# ML estimates for real and hypothetical materials (not simulated directly)

With ML-r2SCAN+rVV10 with HSE06 band edges, we obtain for O on P's site in Sr5P8 in C2/m (in the growth that favours it most) (remark: further charges may be stable) a formation energy with the Fermi level at midgap of 1.4 eV. With ML-r2SCAN, we obtain for Ba10Al5Ga5As2 in P4/mmm, tetragonal a ħω_p of 1.6 eV. With ML-r2SCAN with HSE06 band edges, we obtain for ZrPd3 on AlGaSb2(001) (remark: this method failed a lab check) an n-type SBH of 0.5 eV. With ML-HSE06, we obtain for interstitial As in indium monoarsenide (InAs) in P63mc, hexagonal (remark: further charges may be stable) an acceptor level (0/−1) above Ev of 0.7 eV. With ML-r2SCAN+rVV10, we obtain for Ta(110) on CeO2(111) (fluorite structure) (remark: this method failed a lab check) a separation work of 2.9 J m⁻². Calculations on Ti2AlMg in Fm-3m with ML-r2SCAN yield a G of 52 GPa. Calculations on the (112) facet of Ti3Si2Bi3Te2 in P4/nmm, tetragonal with ML-r2SCAN yield an electron work function of 4.4 eV. With ML-PBEsol, we obtain for Nb4V3Zn3O6 in P42/mmc, tetragonal a formation energy from the elements of -1.5 eV/atom. Calculations on bilayer TaNi2Te3 with ML-r2SCAN+rVV10 (remark: this method failed a lab check) yield a work of adhesion (Wad) of 0.35 J m⁻². Calculations on NaCl-type terbium arsenide (100)/monoclinic bismuth scandate (010) with ML-r2SCAN+rVV10 (remark: this method failed a lab check) yield an ideal work of separation (W_sep) of 1.3 J m⁻². With an ML model of a learned potential, we obtain for amorphous Sc0.6Si0.28Sr0.12O1.19N0.26 a mass density of 3.6 g/cc. Calculations on the (101) facet of CaNb2N4 in Pnma, orthorhombic with ML-r2SCAN yield an ionization potential (IP) of 5.2 eV. Calculations on Al migration by the vacancy mechanism in Ti2AlC in P63/mmc (path: the easiest) with ML-r2SCAN on a learned potential's paths yield an E_mig of 0.9 eV. With ML-HSE06, we obtain for NaLiInCl3 in P21/m, monoclinic an estimated energy gap of 4.0 eV. Calculations on two-layer BaSb2F12 with ML-r2SCAN+rVV10 (remark: this method failed a lab check) yield a work of adhesion (Wad) of 0.28 J m⁻². With ML-r2SCAN+rVV10, we obtain for amorphous In13Zr77Se10 (remark: a learned potential made the glass) a ΔEf of -0.3 eV/atom.